Machine-learning estimates, not calculations

estimated HSE06 run on w-AlN, interstitial Fe beside S at a N site finished: binding energy for S_N(+1) + Fe_i(+1) → S_N–Fe_i(+2) = -0.69 eV
surrogate HSE06 run on tetragonal SrTiO3, As on O's site next to a vacancy of Sr finished: pair binding energy (As_O(+1) + v_Sr(-2) → As_O–v_Sr(-1)) = 0.96 eV
ML-HSE06 run on zinc-blende InP [F-43m], nearest-neighbor pair of Zn substituting for In and a Cl atom occupying a P site finished: binding energy (Fermi level at the valence band's top) = 0.95 eV
ML-predicted HSE06 run on bulk 2H-WS2, B_W substitutional defect directly beside a single Cd atom replacing W finished: fixed-charge binding energy for B_W(0) + Cd_W(0) → B_W–Cd_W(0) = 1.02 eV
ML-HSE06 run on zinc-blende SiGe, interstitial Be atom next to N on the Ge sublattice, an ordered alloy (remark: shallow levels aren't counted) finished: 0/-1 thermodynamic level (from VBM) = 0.83 eV
estimated HSE06 run on rutile SnO2, W_Sn-V_Sn complex finished: binding energy with the Fermi level at the valence band's top = 1.33 eV
surrogate HSE06 run on HfZrO4 [Pc], P_O-Si_Zr complex, an ordered alloy (remark: shallow levels aren't counted) finished: +7/+5 ionization level above the VBM = 1.34 eV
estimated HSE06 run on monoclinic ZrO2, Nb on the Zr site paired with Ti on the Zr site (remark: shallow levels aren't counted) finished: transition level above valence band (+2/+1) = 0.23 eV
ML-HSE06 run on hafnon, HfSiO4, Sc_Hf substitutional defect in the first coordination shell of N on the O sublattice (remark: shallow levels aren't counted) finished: transition level above valence band (+3/+1) = 1.38 eV
estimated HSE06 run on β-Si3N4, P substituting for N adjacent to Mg substituting for Si (remark: shallow levels aren't counted) finished: position of the -1/-2 level above the VBM = 2.87 eV
estimated r2SCAN run on Ta, N_Ta–V_Ta complex, bcc finished: migration barrier = 1.48 eV
surrogate r2SCAN run on ZrSiO4, interstitial As atom, q = +3, zircon-type finished: migration barrier = 1.3 eV